β-In0.25Ga1.75O3/β-Al0.75In0.5Ga0.75O3 on β-Al0.5Ga1.5O3(001)
functional: an ML model of a dielectric-dependent hybrid + SOC
remark: this method failed a lab check
hole barrier from the first layer into the second: -0.12 eV

β-(In$_{x}$Ga$_{1-x}$)$_{2}$O$_{3}$ (x = 0.25)/β-Al$_{0.25}$In$_{0.25}$Ga$_{1.5}$O$_{3}$ heterostructure on β-Al$_{0.25}$Ga$_{1.75}$O$_{3}$(010)
functional: an ML model of a dielectric-dependent hybrid + SOC
remark: this method failed a lab check
hole barrier from the first layer into the second: 0.04 eV

KTa$_{x}$Nb$_{1-x}$O$_{3}$ (x = 0.25)/LaAl$_{x}$Sc$_{1-x}$O$_{3}$ (x = 0.5) heterostructure on GdScO$_{3}$(001)
functional: an ML model of a dielectric-dependent hybrid + SOC
remark: this method failed a lab check
hole barrier from the first layer into the second: 0.07 eV

AgNbO$_{3}$/SrTiO$_{3}$ heterostructure on KTaO$_{3}$(001)
functional: an ML model of a dielectric-dependent hybrid + SOC
remark: this method failed a lab check
hole barrier from the first layer into the second: 0.50 eV

β-(In$_{x}$Ga$_{1-x}$)$_{2}$O$_{3}$ (x = 0.25)/β-(Al$_{x}$Ga$_{1-x}$)$_{2}$O$_{3}$ (x = 0.375) heterostructure on β-In$_{0.25}$Ga$_{1.75}$O$_{3}$(001)
functional: an ML model of a dielectric-dependent hybrid + SOC
remark: this method failed a lab check
hole barrier from the first layer into the second: 0.08 eV

Ba$_{0.5}$Pb$_{0.5}$Ti$_{0.5}$Ge$_{0.5}$O$_{3}$/LaGa$_{x}$Sc$_{1-x}$O$_{3}$ (x = 0.5) heterostructure on Sr$_{0.5}$Pb$_{0.5}$ZrO$_{3}$(001)
functional: an ML model of a dielectric-dependent hybrid + SOC
remark: this method failed a lab check
hole barrier from the first layer into the second: 0.56 eV

LaScO$_{3}$/KTaO$_{3}$ heterostructure on BaTiO$_{3}$(001)
functional: an ML model of a dielectric-dependent hybrid + SOC
remark: this method failed a lab check
hole barrier from the first layer into the second: 0.09 eV

KNbO$_{3}$/LaAl$_{x}$Sc$_{1-x}$O$_{3}$ (x = 0.5) heterostructure on YLuO$_{3}$(001)
functional: an ML model of a dielectric-dependent hybrid + SOC
remark: this method failed a lab check
hole barrier from the first layer into the second: 0.24 eV

β-AlIn$_{x}$Ga$_{1-x}$O$_{3}$ (x = 0.25)/β-(In$_{x}$Ga$_{1-x}$)$_{2}$O$_{3}$ (x = 0.125) heterostructure on β-Al$_{1.25}$In$_{0.25}$Ga$_{0.5}$O$_{3}$(001)
functional: an ML model of a dielectric-dependent hybrid + SOC
remark: this method failed a lab check
hole barrier from the first layer into the second: -0.16 eV

Ba$_{x}$Sr$_{1-x}$TiO$_{3}$ (x = 0.5)/BaHf$_{x}$Sn$_{1-x}$O$_{3}$ (x = 0.5) heterostructure on PrScO$_{3}$(001)
functional: an ML model of a dielectric-dependent hybrid + SOC
remark: this method failed a lab check
hole barrier from the first layer into the second: 0.92 eV

LaGa$_{x}$Sc$_{1-x}$O$_{3}$ (x = 0.5)/SrHfO$_{3}$ heterostructure on PbTiO$_{3}$(001)
functional: an ML model of a dielectric-dependent hybrid + SOC
remark: this method failed a lab check
hole barrier from the first layer into the second: 0.46 eV

SrHf$_{x}$Ti$_{1-x}$O$_{3}$ (x = 0.5)/LaSc$_{x}$In$_{1-x}$O$_{3}$ (x = 0.75) heterostructure on LaScO$_{3}$(001)
functional: an ML model of a dielectric-dependent hybrid + SOC
remark: this method failed a lab check
hole barrier from the first layer into the second: -0.06 eV